Within ML-r²SCANh, AgK2TaS4 (P-42m) is found to have a static dielectric constant ε0 of 5.63. Bi2CuMgO6 (R3) was studied in ML-r²SCAN+U and HSE06, where its high-frequency dielectric constant ε∞ equals 7.23. a CuPd(110) coating on TaC(001) was studied in ML-r²SCAN+rVV10 (remark: this method failed a lab check), where its ideal work of separation (W_sep) equals 2.87 J/m². amorphous Zn0.8Ti0.2O0.87N0.22 on monolayer MoS2 was studied in ML-r²SCAN with hybrid band edges (remark: a learned potential made the glass; this method failed a lab check), where its conduction-edge offset (insulator minus the semiconductor) equals 1.03 eV. Within ML-r²SCAN+rVV10, Tl2LaI2Br4 (C2/m) is found to have a hole mass of 1.96 mₑ. InZrSbO6 (Pnc2) was studied in ML-DFT-HSE06 (remark: without LO-TO splitting), where its maximum zone-center phonon frequency (no LO-TO splitting) equals 772 cm⁻¹. Within ML-r²SCAN+rVV10, Li18Bi9O7 (Ia-3) is found to have a shear modulus G of 21.0 GPa. Sr3AsN (10-10) (P6_3/mmc) (from the bulk band edges) was studied in ML-DFT-HSE06, where its E_vac − E_VBM equals 3.33 eV. Within ML-r²SCAN+rVV10, amorphous Mo91La9 oxide (remark: a learned potential made the glass) is found to have a density ρ of 4.78 g/cm^3. A S-on-As substitution (S_As) in MgCdGe2As4 (I-4) (under the most favorable growth conditions for the defect) was studied in ML-r²SCAN with HSE06 band edges (remark: further charges may be stable), where its formation energy with the Fermi level at midgap equals 1.38 eV. Mg6Sn3SbSe9 (I-42m) was studied in ML-r²SCAN+rVV10, where its shear modulus G equals 12.9 GPa. amorphous Ti87Y13 oxide was studied in ML-r²SCAN+rVV10 (remark: a learned potential made the glass), where its elastic modulus equals 124 GPa. TiB on top of α-Ga2O3(0001) was studied in ML-DFT-r2SCAN, where its interfacial energy per unit area (γ_int) equals -2.75 J/m². LaGaN2 (I-42d) was studied in ML-DFT-HSE06, where its high-frequency dielectric constant ε∞ equals 6.84. Ir vacancy hopping in TiRh6Ir (Fm-3m) (path: the easiest) was studied in ML-r²SCAN on a learned potential's paths, where its barrier height for migration equals 2.92 eV. Pm-3m YZn(111) on Fm-3m CoO(100) was studied in ML-r²SCAN+rVV10 with HSE06 band edges (remark: this method failed a lab check), where its electron injection barrier equals 1.94 eV. glassy SnO2-HfO2-Ga2O3 (35.6 mol% HfO2 and 14.9 mol% Ga2O3, balance SnO2) was studied in ML-r²SCAN with HSE06's shift (remark: a learned potential made the glass; this method failed a lab check), where its estimated Tauc band gap equals 3.35 eV. P3121 BeF2(10-10) on R3c Ag3AsSe3(11-20) was studied in ML-r²SCAN+rVV10 (remark: this method failed a lab check), where its separation work equals 0.46 J/m². Zr6Fe7La16 (Fm-3m) was studied in ML-DFT-r2SCAN, where its ħω_p equals 1.68 eV. Within ML-r²SCAN+rVV10 with HSE06 band edges, the ML TiS3/IrTe2 interface (remark: this method failed a lab check) is found to have an electron injection barrier of 0.50 eV. A neutral Te vacancy in Sb2Te3 (R-3m) (Te-rich) was studied in ML-r²SCAN+rVV10, where its defect formation enthalpy ΔHf equals 1.53 eV. Within ML-DFT-r2SCAN, an In3Ru gate electrode on a-Al2O3 (remark: a learned potential made the glass; this method failed a lab check) is found to have an effective work function (EWF) of 3.95 eV. P-62m Pd2Ge(10-10) on P4_2/mnm Bi2MgO6(101) was studied in ML-r²SCAN+rVV10 (remark: this method failed a lab check), where its separation work equals 2.81 J/m². ZnBaF4 (011) (Pnna) was studied in ML-DFT-r2SCAN, where its E_vac − E_VBM equals 7.16 eV.